Rough figures, taken from calculations and perturbed at random

Within approximate hybrid DFT (HSE06), the hydrogen-zirconium pair (H_i–Zr_Hf) in HfO2 (Pca21) is found to have a transition level above valence band (+1/-1) of 3.5 eV. Within approximate hybrid DFT (HSE06), the germanium-carbon pair (Ge_Al–C_O) in α-Al2O3 (R-3c) (remark: C_O–Ge_Al(+7) can rearrange into a lower defect; C_O–Ge_Al(+7) is lower with its parts further apart; C_O–Ge_Al(+7) may not be converged; the host may rearrange around C_O–Ge_Al(+7); C_O(+6) may not be converged) is found to have a binding energy (positive if they attract) (C_O(+6) + Ge_Al(+1) → C_O–Ge_Al(+7)) of -3.07 eV. Within approximate hybrid DFT (HSE06), a vacancy on the nitrogen sublattice in Si2N2O (Cmc21) (remark: v_N(0) can rearrange into a lower defect; v_N can rearrange into a lower defect) is found to have a transition level above valence band (+1/0) of 2.93 eV. The hafnium-germanium pair (Hf_Al–Ge_Al) in wurtzite AlN (P63mc) was studied in approximate hybrid DFT (HSE06), where its binding energy (positive if they attract) (Ge_Al(-1) + Hf_Al(-1) → Ge_Al–Hf_Al(-2)) equals 1.08 eV. Vacancy-mediated germanium diffusion on the indium sublattice in In2O3 (Ia-3) (bixbyite, doubly negative) was studied in approximate hybrid DFT (HSE06), where its migration barrier (in all three dimensions) equals 1.81 eV. The vacancy-lithium pair (V_N–Li_Ga) in α-GaN was studied in approximate hybrid DFT (HSE06), where its binding energy (positive if they attract) (Fermi level at the valence band's top) equals 2.09 eV. Al on Zr's site next to a vacancy of O in HfZrO4 (Pc) (an ordered alloy) was studied in approximate hybrid DFT (HSE06), where its binding energy (positive if they attract) (Fermi level at mid-gap) equals 0.75 eV. Within approximate hybrid DFT (HSE06), the silicon-scandium pair (Si_C–Sc_Si) in 4H-SiC is found to have a transition level above valence band (0/-1) of 1.63 eV. Within approximate hybrid DFT (HSE06), Al on C's site next to interstitial H in C (Fd-3m) is found to have a transition level above valence band (0/-1) of 4.38 eV. Within approximate hybrid DFT (HSE06), the fluorine-aluminum pair (F_O–Al_Si) in alpha-quartz SiO2 is found to have a binding energy (positive if they attract) (Fermi level at mid-gap) of 2.36 eV. The zirconium-aluminum pair (Zr_Y–Al_Y) in bixbyite Y2O3 was studied in approximate hybrid DFT (HSE06), where its binding energy (positive if they attract) (Al_Y(0) + Zr_Y(0) → Al_Y–Zr_Y(0)) equals 0.17 eV. Within approximate hybrid DFT (HSE06), the boron-boron pair (B_N–B_N) in h-BN (remark: B_N(+1) may not be converged) is found to have a binding energy (positive if they attract) (B_N(0) + B_N(+1) → B_N–B_N(+1)) of 3.07 eV. Germanium hopping between interstitial positions in HfSiO4 (I41/amd) (zircon-type, net charge 0) was studied in approximate hybrid DFT (HSE06) (remark: The lowest form's or the saddle's largest moves, in the smaller cell and then in HSE06, add up to over 0.8 Å, so HSE06's value is less sure), where its migration barrier (along [0 0 1]) equals 0.51 eV. Vacancy-mediated bismuth diffusion on the germanium sublattice in Ge (Fd-3m) (diamond-cubic, doubly negative, unpaired electrons: 1) was studied in approximate hybrid DFT (HSE06) (remark: At the lowest form or the saddle a carrier is only weakly bound, and spreads over much of the supercell; The program warned of excitonic_instability at the lowest form or on the highest hop, so an electronic state may not be the lowest), where its migration barrier (in all three dimensions) equals 1.09 eV.